Estimated by a model fitted to DFT

estimated HSE06 run on anatase TiO2, lithium at a titanium site paired with strontium in place of one titanium atom (remark: shallow levels aren't counted) finished: thermodynamic -1/-3 level above the valence band = 1.66 eV
ML-r2SCAN run on Al2O3 (C2/m), Si_O–V_O complex, q = -2, θ-phase finished: hopping barrier for long-range diffusion = 4.33 eV
ML-predicted HSE06 run on zircon (ZrSiO4), Y on Zr's site next to Zn on Zr's site finished: binding energy (positive if they attract) (Y_Zr(-1) + Zn_Zr(-2) → Y_Zr–Zn_Zr(-3)) = -0.5 eV
surrogate r2SCAN run on rutile GeO2, interstitial Br [+1] finished: diffusion barrier = 0.74 eV
ML-predicted HSE06 run on β-Si3N4, one C atom in place of a host N atom and Y occupying one Si site on neighbouring sites (remark: shallow levels aren't counted) finished: transition level above valence band (-1/-2) = 3.13 eV
ML-predicted HSE06 run on polar orthorhombic HfO2, Al_Hf-S_O complex finished: charge-conserving binding energy for Al_Hf(-1) + S_O(+6) → Al_Hf–S_O(+5) = 3.65 eV
estimated HSE06 run on bulk hexagonal BN, Nb occupying one B site in the first coordination shell of Sr substituting for B finished: equilibrium binding energy at the conduction band's bottom = 0.61 eV
surrogate HSE06 run on Y3Al5O12 (Ia-3d), Cd interstitial in charge state 0, garnet finished: hopping barrier for long-range diffusion = 0.61 eV
surrogate HSE06 run on zinc-blende BAs, Y at a B site next to a B vacancy (remark: shallow levels aren't counted) finished: transition level above valence band (0/-1) = 0.66 eV
estimated HSE06 run on β-Ga2O3, nearest-neighbour pair of the S-on-O substitution and the C-on-Ga substitution finished: binding energy (positive if they attract) (Fermi level at the host's own trapped hole's level) = 0.66 eV
estimated HSE06 run on monoclinic ZrO2 (P21/c), nearest-neighbor pair of a Co_i interstitial and a Ge_Zr substitution finished: binding energy of the pair in charge state +1 = 0.62 eV
ML-HSE06 run on ceria (CeO2) (Fm-3m), La in place of one Ce atom next to a Mn interstitial finished: binding energy (positive if they attract) (La_Ce(-1) + Mn_i(+2) → La_Ce–Mn_i(+1)) = 0.74 eV